Machine-learning estimates, not calculations

We ran ML-predicted r²SCAN+rVV10 on a film of SiC (110) [F4̄3m] on Cu₂SiS₃ (010) [Cc] and found that its work per unit area to separate the interface into two free surfaces is 2.1 J m-2. When a film of HoRh (110) [Pm3̄m] on TaAs (103) [I4₁md] is calculated with ML-predicted r²SCAN+rVV10, the work per unit area to separate the interface into two free surfaces is 2.59 J m-2. We ran ML-predicted r²SCAN+rVV10 on a film of GaSb (110) [F4̄3m] on BN (110) [F4̄3m] and found that its work per unit area to separate the interface into two free surfaces is 0.31 J m-2. When a film of NiAl (110) [Pm3̄m] on TaS₂ (0001) [P6₃/mmc] is calculated with ML-predicted r²SCAN+rVV10, the work per unit area to separate the interface into two free surfaces is 1.37 J m-2. When a film of PtSb (101̄0) [P6₃/mmc] on SrIn₂P₂ (0001) [P6₃/mmc] is calculated with ML-predicted r²SCAN+rVV10 (remark: this method failed a lab check: work of separation), the work per unit area to separate the interface into two free surfaces is 1.47 J m-2. We ran ML-predicted r²SCAN+rVV10 on a film of InGaO₃ (0001) [P6₃/mmc] on BaSnO₃ (110) [Pm3̄m] and found that its work per unit area to separate the interface into two free surfaces is 1.83 J m-2. When a film of YMg (100) [Pm3̄m] on HfTe₂ (0001) [P3̄m1] is calculated with ML-predicted r²SCAN+rVV10, the work per unit area to separate the interface into two free surfaces is 1.62 J m-2. When a film of Ni₃Se₂ (101̄1) [R32] on CoSi (110) [P2₁3] is calculated with ML-predicted r²SCAN+rVV10, the work per unit area to separate the interface into two free surfaces is 1.77 J m-2.